Surrogate-model predictions

According to estimated r2SCAN+rVV10, a HfB12(110)/rhombohedral LaAlO3(10-14) junction (remark: this method failed a lab check: work of separation) has a W_sep of 2.68 J/m².
At the estimated r2SCAN+rVV10 level, a Cr3Si(110)/tetragonal HfO2(100) junction (remark: this method failed a lab check: work of separation) shows a W_sep of 3.01 J/m².
At the estimated r2SCAN+rVV10 level, a V3Ge(100)/CoPt(100) junction shows a W_sep of 4.41 J/m².
According to estimated r2SCAN+rVV10, a Mo2C(010)/Cu(110) junction has a W_sep of 3.52 J/m².